Machine-learning estimates, not calculations

compound  functional  remark  work of separation (WoS) [J/m²]
tetragonal TaMoN (001)/rock-salt NaI (100) interface  estimated r2SCAN+rVV10  this method failed a lab check: work of separation  0.6
marcasite-type NiSb$_2$ (010)/trigonal ZrTe$_2$ (0001) interface  estimated r2SCAN+rVV10  -  0.4
cubic Fe$_4$N (100)/rock-salt NaI (110) interface  estimated r2SCAN+rVV10  this method failed a lab check: work of separation  0.6